Hf$_{3}$Rh$_{4}$ intermetallic in R$\bar{3}$, #148, (10$\bar{1}$1) surface by ML-DFT (r2SCAN) → surface energy 2.06 J/m²